Values estimated by a neural network for possibly hypothetical materials (not first-principles results)

Crystal & Space group & System & Functional & Ionization potential [eV] \\
\hline
Ba$_3$MgW$_2$O$_9$ & C2, no. 5 & (11$\bar{1}$) surface plane & ML-r2SCAN+U & 2.8 \\